Surrogate-model predictions

According to ML-estimated r²SCAN+rVV10, hexagonal Pd2Si(0001) grown on cubic PtSn2(110) has an interfacial work of separation of 2.15 J m-2.

At the ML-estimated r²SCAN+rVV10 level, I4/mmm Mn2Au(110) on P-3m1 Mg3Sb2(01-11) (remark: this method failed a lab check: work of separation) shows an interfacial work of separation of 1.31 J m-2.

At the ML-estimated r²SCAN+rVV10 level, rhombohedral Sb(0001) grown on hexagonal Ru2B3(10-10) shows an interfacial work of separation of 1.36 J m-2.

At the ML-estimated r²SCAN+rVV10 level, cubic VFeSb(110) grown on cubic KTaO3(110) shows an interfacial work of separation of 1.86 J m-2.

According to ML-estimated r²SCAN+rVV10, Fm-3m Co(110) on Fm-3m CrN(100) (remark: this method failed a lab check: work of separation) has an interfacial work of separation of 2.29 J m-2.

According to ML-estimated r²SCAN+rVV10, Cmcm CaSO4(010) on I4/mmm Na4OI2(001) has an interfacial work of separation of 0.21 J m-2.

According to ML-estimated r²SCAN+rVV10, a film of Al(001) on Ti-terminated Ti3SiC2(0001) (remark: this method has passed no lab check, and failed one on pairs that react) has an interfacial work of separation of 4 J m-2.

At the ML-estimated r²SCAN+rVV10 level, Pnnm CuSe2(101) on P63/mmc Pm(0001) shows an interfacial work of separation of 3.41 J m-2.

At the ML-estimated r²SCAN+rVV10 level, monoclinic NbAs2(001) grown on hexagonal Zr3Al3C5(0001) shows an interfacial work of separation of 2.6 J m-2.

At the ML-estimated r²SCAN+rVV10 level, cubic TaN(100) grown on orthorhombic Cr3C2(001) shows an interfacial work of separation of 3.64 J m-2.

According to ML-estimated r²SCAN+rVV10, cubic Ho2O3(110) grown on orthorhombic ScAlO3(001) has an interfacial work of separation of 2 J m-2.

At the ML-estimated r²SCAN+rVV10 level, Fd-3m Ag2MoO4(110) on R-3c LaAlO3(11-20) shows an interfacial work of separation of 1.23 J m-2.

According to ML-estimated r²SCAN+rVV10, cubic HoRh(100) grown on tetragonal Zr3GeO8(001) (remark: this method failed a lab check: work of separation) has an interfacial work of separation of 3.06 J m-2.

At the ML-estimated r²SCAN+rVV10 level, hexagonal NbN(10-10) grown on hexagonal MoN(10-10) shows an interfacial work of separation of 3.11 J m-2.

At the ML-estimated r²SCAN+rVV10 level, monoclinic Pt6Si5(001) grown on tetragonal MgF2(100) (remark: this method failed a lab check: work of separation) shows an interfacial work of separation of 0.36 J m-2.

At the ML-estimated r²SCAN+rVV10 level, P63/mmc Ti3AlC2(0001) on Pnma GdScO3(100) (remark: this method failed a lab check: work of separation) shows an interfacial work of separation of 2.73 J m-2.

According to ML-estimated r²SCAN+rVV10, tetragonal CdZnTe2(100) [zincblende (110)] grown on cubic KBr(110) has an interfacial work of separation of 0.48 J m-2.

At the ML-estimated r²SCAN+rVV10 level, hexagonal Ni3N(10-11) grown on tetragonal MoSi2(101) shows an interfacial work of separation of 5.25 J m-2.

At the ML-estimated r²SCAN+rVV10 level, cubic PrPt2(110) grown on hexagonal Zr5Si3(10-10) shows an interfacial work of separation of 4.06 J m-2.

According to ML-estimated r²SCAN+rVV10, tetragonal Y2BiO2(001) grown on cubic LaAlO3(110) (remark: this method failed a lab check: work of separation) has an interfacial work of separation of 1.68 J m-2.

According to ML-estimated r²SCAN+rVV10, hexagonal MnAs(10-10) grown on hexagonal Tm(10-11) has an interfacial work of separation of 2.85 J m-2.

At the ML-estimated r²SCAN+rVV10 level, hexagonal NbN(10-11) grown on tetragonal K2HgO2(001) (remark: this method failed a lab check: work of separation) shows an interfacial work of separation of 3.51 J m-2.

At the ML-estimated r²SCAN+rVV10 level, tetragonal Ta2Si(101) grown on orthorhombic Mo2C(010) shows an interfacial work of separation of 4.87 J m-2.

According to ML-estimated r²SCAN+rVV10, hexagonal ScB2(11-20) grown on cubic LuRh2(100) has an interfacial work of separation of 4.37 J m-2.

According to ML-estimated r²SCAN+rVV10, hexagonal ZrNi3(0001) grown on rhombohedral Ni3C(01-12) has an interfacial work of separation of 4.38 J m-2.

According to ML-estimated r²SCAN+rVV10, cubic TiIr3(110) grown on rhombohedral B13C2(01-12) has an interfacial work of separation of 4.95 J m-2.

At the ML-estimated r²SCAN+rVV10 level, tetragonal FePt(100) grown on cubic NiSi2(110) shows an interfacial work of separation of 3.91 J m-2.

According to ML-estimated r²SCAN+rVV10, tetragonal MoSi2(001) grown on cubic KZnF3(100) (remark: this method failed a lab check: work of separation) has an interfacial work of separation of 1.06 J m-2.

According to ML-estimated r²SCAN+rVV10, a film of CuZn(110) on SrO(110) (remark: this method failed a lab check: a work of adhesion's change between two substrates) has an interfacial work of separation of 1.32 J m-2.

At the ML-estimated r²SCAN+rVV10 level, CoAl(110) on Ga2O3(100) (β-gallia structure) (remark: this method failed a lab check: a work of adhesion's change between two substrates) shows an interfacial work of separation of 0.87 J m-2.

According to ML-estimated r²SCAN+rVV10, orthorhombic ZrSi2(001) grown on cubic NiSi2(110) has an interfacial work of separation of 2.13 J m-2.

At the ML-estimated r²SCAN+rVV10 level, orthorhombic Pd2B(010) grown on tetragonal Ni2B(101) shows an interfacial work of separation of 3.75 J m-2.